Neural-network predictions:

formula  symmetry  case  theory  result
Na2RaBa2HgAs2S2  P-3m1  (01-13) surface  ML-RPBE  ΔE_CH3* (RPBE) 1.24 eV
CeTh6ZrO16 (cerium thorium zirconium oxide)  P21/c  (10-1) face  ML-RPBE  ΔE_OOH* (RPBE) 4.28 eV
(01-12)-oriented B3NTa6 surface  R3  -  an ML model of the study of adsorption in HSE06 (starting from r2SCAN's structures)  hybrid-DFT (HSE06) adsorption energy for *N -2.37 eV
V3Zn2Co14Sb7 (vanadium zinc cobalt antimonide)  Cmmm  (151) face  ML-RPBE  ΔE_CH3* (RPBE) 0.46 eV
Cs2OsP2 (cesium osmium phosphide)  Ibam  (100) face  an ML model of the study of adsorption in HSE06 (starting from r2SCAN+rVV10's structures)  hybrid-DFT (HSE06) adsorption energy for *S -1.29 eV
BiIr4Te7 (bismuth iridium telluride)  R3  (3-1-21) face  ML-r2SCAN  H adsorption energy (r2SCAN) -0.59 eV
Li9O10  P63/mmc  (10-11) surface  ML-RPBE  N adsorption energy (RPBE) 1.25 eV
(023)-oriented Ba6PS4 surface  Cmcm  -  ML-r2SCAN  F adsorption energy (r2SCAN) -3.22 eV
La2Zr3Ge4 (lanthanum zirconium germanide)  P21/c  (100) face  ML-RPBE  H adsorption energy (RPBE) -0.50 eV
TiNbGe (titanium niobium germanide)  P4/nmm  (100) face  ML-r2SCAN  S adsorption energy (r2SCAN) -3.71 eV
RbAgSnBi2 intermetallic  Pnma  (010) face  ML-RPBE  H adsorption energy (RPBE) 0.28 eV
Rh2ZrGa  I4/mmm  (112) surface  an ML model of the study of adsorption in HSE06 (starting from r2SCAN's structures)  hybrid-DFT (HSE06) adsorption energy for *Cl -1.78 eV